MgPtIn [P-62m], (30-32) surface by ML-r2SCAN+rVV10 -> specific surface energy 1.2 J/m^2
amorphous SiO2/HfO2 with an oxide layer of 75% Ag and 25% Rb by ML-DFT (r2SCAN) (remark: a learned potential made the glass; this method failed a lab check; the HfO2 is largely crystalline) -> shift in threshold voltage -1.29 V
copper containing dissolved antimony at 450 kelvin by ML-DFT (r2SCAN) -> intergranular segregation free energy -0.7 eV
rubidium copper chromium oxide (Rb$_2$CuCrO$_4$) [Pmn2$_1$, No. 31], (111) face by ML-DFT (r2SCAN) -> specific surface energy 0.4 J/m^2
La14AlBi [P4/mmm] by ML-DFT (PBEsol) -> formation energy from the elements -0.2 eV atom⁻¹
amorphous B82Ca13Al5 oxide by ML-r2SCAN+rVV10 (remark: a learned potential made the glass) -> modulus of elasticity in tension 49 GPa
I4/mcm Hf2Si(001) on Pnma BiF3(010), fit 2 by ML-r2SCAN+rVV10 (remark: this method failed a lab check) -> W$_{sep}$ 3.3 J/m^2
orthorhombic Ba$_3$P$_4$(110) grown on cubic Y$_2$O$_3$(110) by ML-r2SCAN+rVV10 (remark: this method failed a lab check) -> W$_{sep}$ 0.8 J/m^2
MgNaKSiS$_4$ [Cc, No. 9] by ML-DFT (r2SCAN) -> mean κ$_{lat}$ at 300 K with no phonon–isotope scattering (r2SCAN phonon BTE) 0.8 W/mK
SnMg$_2$Ge$_5$Se$_{12}$ [P312, No. 149] by ML-DFT (r2SCAN) -> shear modulus μ 14 GPa
Sc$_2$Ca$_9$Po$_{12}$ [C2/m, No. 12] by ML-hybrid DFT (HSE06) -> predicted energy gap 1.5 eV
monolayer WSi2N4 on Ti3C2Cl2 by ML-r2SCAN+rVV10 -> unrelaxed work of separation W$_{sep}$ 0.3 J/m^2